Values estimated by a neural network (not first-principles results).

## CaHf2O5(100) (Cmcm, #63), from the bulk band edges
ML-r²SCAN results
E_vac − E_VBM: 6.0 eV

## Ti2Te2Se(011) (P21/m, #11)
ML-r²SCAN+rVV10 results
surface energy: 0.4 J m⁻²

## crystalline Ru3Ni/amorphous HfO2 stack, with 2 O/nm² at the interface
ML-r²SCAN results
remark: a learned potential made the glass
work of adhesion Wad for rigid separation: 1.7 J m⁻²

## La3YMo2O12(100) (Cmmm, #65), from the bulk band edges
ML-HSE results
E_vac − E_VBM: 6.9 eV

## bilayer of NbTe4I
ML-r²SCAN+rVV10 results
remark: this method failed a lab check
work of separation W_sep: 0.28 J m⁻²

## Cd2Ge2AsP3 (C2, #5)
ML-r²SCAN results
shear elastic modulus: 37 GPa

## Sn2Si(P2O7)2 (Ama2, #40)
ML-HSE results
electronic dielectric constant: 2.8

## amorphous Ti43Nb36Y21 oxide
ML-r²SCAN with HSE06's shift results
remark: a learned potential made the glass; this method failed a lab check
estimated Eg (Tauc): 4.2 eV

## SrTaNbTe4 (Pbcm, #57), temperature: 300
ML-r²SCAN results
direction-averaged phonon thermal conductivity of the isotopically pure crystal at 300 K from the Boltzmann transport equation with r2SCAN: 2.7 W/m·K

## amorphous Te61Al39 oxide
ML-r²SCAN+rVV10 results
remark: a learned potential made the glass
elastic modulus (E): 58 GPa

## bilayer of CdCl2O6
ML-r²SCAN+rVV10 results
remark: this method failed a lab check
work of separation W_sep: 0.34 J m⁻²

## Sr3Ti2O7 (I4/mmm), Nb on Ti's site, in the growth that favours it most
ML-r²SCAN with HSE06 band edges results
remark: further charges may be stable
defect formation enthalpy with the Fermi energy at midgap: -1.1 eV

## Cs2KCoI5 (C2/c)
ML-r²SCAN+U+rVV10 results
electron effective mass: 27 m0

## Na2W6Se3S3 (P21/m, #11)
ML-r²SCAN+rVV10 results
estimated bandgap: 0.0 eV

## CaAl2(CO3)2 (P-3)
ML-r²SCAN+rVV10 results
electron effective mass: 1.7 m0

## Rb3OsH7 (P42/mnm, #136)
ML-r²SCAN results
mh*: 27 m0

## AuGaS2 (Cc, #9), cobalt at the gallium position (Co_{Ga})
ML-HSE results
remark: further charges may be stable
(−1/0) level relative to the valence band maximum: 0.1 eV

## Sr3As4(010) (Fdd2, #43), from the bulk band edges
ML-HSE results
E_vac − E_VBM: 3.8 eV

## Zn3Mo2O9 (P21/m)
ML-HSE results
static dielectric constant: 8

## Fe4NiPt3 (C2/m, #12)
ML-r²SCAN results
unscreened plasma frequency: 5.7 eV

## SrPd2Sn2 (C2/m, #12), migration of the palladium vacancy, path: the easiest
ML-r²SCAN on a learned potential's paths results
diffusion barrier: 1.2 eV

## amorphous Co37Si32Ga31 oxide
ML-r²SCAN results
remark: a learned potential made the glass
static dielectric constant ε0: 8

## V6RhGa5 (Immm), (123) surface
ML-RPBE results
RPBE adsorption energy of H: -0.7 eV

## monoclinic MgMoO4(110)/rhombohedral BaTiO3(11-20) heterostructure
ML-r²SCAN+rVV10 with HSE06 band edges results
hole barrier from MgMoO4 into BaTiO3: -0.6 eV

## C16H36Ag2N8O8 (P-1)
ML-r²SCAN results
high-frequency dielectric constant ε∞ (r2SCAN): 2.6

## CaY2Se4 (I-42d, #122), at 300 K
ML-r²SCAN+rVV10 results
lattice thermal conductivity without isotope scattering: 1.4 W/m·K

## actinium trichloride (AcCl3) (P63/m, #176), oxygen at the chlorine position (O_{Cl})
ML-DD-RSH-CAM results
remark: further charges may be stable
(−1/0) level relative to the valence band maximum: 3.0 eV

## Ag(111) on Si-ended CoSi(111) (FeSi structure)
ML-r²SCAN+rVV10 results
remark: this method failed a lab check
W_sep: 2.3 J m⁻²

## CaSi on N-terminated diamond(001)
ML-r²SCAN results
interface energy E_int: 1.9 J m⁻²

## crystalline TiC/amorphous SiO2 stack
ML-r²SCAN results
remark: a learned potential made the glass
work of adhesion Wad for rigid separation: 0.8 J m⁻²

## crystalline La3NbC4 on amorphous Al2O3 with 2 O/nm² between them
ML-r²SCAN results
remark: a learned potential made the glass; this method failed a lab check
effective workfunction Φ_eff: 3.3 eV

## Ru2Si on 3C-SiC(001)
ML-r²SCAN with HSE06 band edges results
remark: this method failed a lab check
Schottky barrier Φn: 0.6 eV